These calculated values have been blurred a little, so none is exact

Compound  Symmetry  Case  Method  Remark  Result
alpha-Al2O3  R-3c  C_O-C_O complex  approximate HSE06  a level of C_O–C_O may be missing  binding energy of the +1 complex 5.11 eV
4H-SiC  P63mc  S on the C sublattice directly beside a vacant C site  approximate HSE06  -  neutral-state association energy 3.42 eV
bixbyite In2O3  -  complex of a N_O substitution and a Ti_In substitution  approximate HSE06  -  fixed-charge binding energy (q = 0) 0.49 eV
alpha-quartz SiO2  P3221  C on O's site next to Zr on Si's site  approximate HSE06  C_O–Zr_Si(+3) has rearranged away from the named sites; C_O–Zr_Si(+3) may not be converged  binding energy for C_O(+2) + Zr_Si(0) + h⁺ → C_O–Zr_Si(+3) 2.32 eV
ZB GaAs  -  nearest-neighbor pair of substitutional zinc on the gallium sublattice and nitrogen replacing an arsenic atom  approximate HSE06  -  pair binding energy for a Fermi level at mid-gap 0.15 eV
diamond cubic Si  -  O_i interstitial beside a N atom at an interstitial site  approximate HSE06  -  complex binding energy for total charge +1 1.99 eV
wurtzite AlN  -  S on N's site next to Si on Al's site  approximate HSE06  -  binding energy of the pair in charge state 0 1.22 eV
wurtzite GaN  P63mc  complex of substitutional Be on the Ga sublattice and Li on the Ga site  approximate HSE06  -  binding energy associated with Be_Ga(-1) + Li_Ga(-1) → Be_Ga–Li_Ga(-2) 0.14 eV